Machine-learning estimates, not calculations

Pd$_4$S(100) [P-42$_1$c] on a SnSe(100) [Pnma] substrate
functional: ML-r2SCAN+rVV10
remark: this method failed a lab check: work of separation
work of separation: 1.76 J/m²

Fm-3m NdTe(100) on Fm-3m TbTe(100)
functional: ML-r2SCAN+rVV10
work of separation: 1.13 J/m²

Ag$_3$PS$_4$(010) [Pmn2$_1$] on a CaMg$_2$As$_2$(0001) [P-3m1] substrate
functional: ML-r2SCAN+rVV10
work of separation: 0.71 J/m²

ZrTe$_3$(001) [P2$_1$/m] on an InP(110) [F-43m] substrate
functional: ML-r2SCAN+rVV10
remark: this method failed a lab check: work of separation
work of separation: 0.45 J/m²

YIr$_2$(111) [Fd-3m] on a TiIr$_3$(100) [Pm-3m] substrate
functional: ML-r2SCAN+rVV10
work of separation: 4.59 J/m²

I4/mcm TiSb2(112) on P213 CoSi(111)
functional: ML-r2SCAN+rVV10
work of separation: 2.49 J/m²

Fm-3m NaI(100) on P4/nmm PrOI(001)
functional: ML-r2SCAN+rVV10
work of separation: 0.16 J/m²

TiO(20-1) [C2/m] on an AuI(001) [P4$_2$/ncm] substrate
functional: ML-r2SCAN+rVV10
remark: this method failed a lab check: work of separation
work of separation: 1.18 J/m²

Pd$_3$Te$_2$(110) [Cmcm] on a Ba$_2$ZnN$_2$(101) [I4/mmm] substrate
functional: ML-r2SCAN+rVV10
remark: this method failed a lab check: work of separation
work of separation: 1.24 J/m²

SrTl(110) [Pm-3m] on a V$_3$S(110) [I-42m] substrate
functional: ML-r2SCAN+rVV10
work of separation: 1.61 J/m²

Hf(0001)/BN(0001) (layered boron nitride type) stack
functional: ML-r2SCAN+rVV10
remark: this method failed its lab check
work of separation: 0.43 J/m²

Cu$_3$Au(111)/Mo-terminated A15-type Mo$_3$Si(110) stack
functional: ML-r2SCAN+rVV10
remark: this method has passed no lab check, and failed one on pairs that react
work of separation: 3.94 J/m²

F-43m ZnTe(100) on Pnma BaH2(001)
functional: ML-r2SCAN+rVV10
work of separation: 0.78 J/m²

Pmmn Ag3Sn(001) on C2/m Hf2Te(001)
functional: ML-r2SCAN+rVV10
work of separation: 1.16 J/m²

KBr(100) [Fm-3m] on a CaSe(100) [Fm-3m] substrate
functional: ML-r2SCAN+rVV10
work of separation: 0.23 J/m²

SrZrO$_3$(110) [Pm-3m] on a PtAs$_2$(100) [Pa-3] substrate
functional: ML-r2SCAN+rVV10
work of separation: 1.02 J/m²